ML-r2SCAN gives Ca3ZnSc3Se8 [P-6m2] a formation energy of -1.9 eV per atom.
ML-r2SCAN gives the (10-11) surface of Ti9Sn4C6 [P-3m1] a surface energy of 1.7 J/m².
ML-r2SCAN gives Mg4TaIn5CuRh [P4/mmm] a shear modulus of 36 GPa.
ML-r2SCAN with HSE06 band edges gives Ti5Ge3/BAs(001) (remark: this method failed a lab check) an electron barrier of 1.1 eV.
ML-r2SCAN+rVV10 predicts that the cubic ZrO2(111)/tetragonal MoO2(100) interface, coincidence cell 2 (remark: this method failed a lab check) has a work of separation of 1.7 J/m².
ML-r2SCAN, quasi-harmonic to first order gives CaNiSi [P2_1/c] a mean linear thermal expansion at 300 K by r2SCAN of 12 10⁻⁶/K.
ML-r2SCAN+rVV10 gives dilute-limit La incorporation in Bi [R-3m] a heat of solution from its element of -1.3 eV.
ML-r2SCAN gives SrNd2Re3Si9 [C2/m] a bulk modulus of 127 GPa.
ML-r2SCAN predicts that Ba3Ag2Pt4 [C2/m] has a plasma frequency of 2.7 eV.
ML-r2SCAN gives CoGe6Cu5 [Immm] a plasma frequency of 5.3 eV.
ML-r2SCAN on a learned potential's paths predicts that Ti vacancy migration in Ti [Pm-3n] (path: the easiest) has a migration barrier of 0.3 eV.
ML-r2SCAN predicts that Ta2V3Fe [R-3m] has a plasma frequency of 3.6 eV.
ML-r2SCAN predicts that NaTaBN3 [P1] has a formation energy of -1.1 eV per atom.
ML-HSE06 + SOC gives the interface of CdSe with Hg0.0625Zn0.9375Se0.875Te0.125, (110) orientation, at the in-plane lattice constant of In0.3125Ga0.6875As (remark: this method failed a lab check) a hole barrier from the first layer into the second of 0.0 eV.
ML-r2SCAN+rVV10 predicts that Hf2Ge2TeO [P4mm] has an estimated band gap of 0.0 eV.
ML-r2SCAN+rVV10 with HSE06 band edges predicts that interstitial O (O_{i}) in KNa2AuO2 [C2/c] (under the most favorable growth conditions for the defect) (remark: further charges may be stable) has a formation energy with Fermi level in mid gap of 1.2 eV.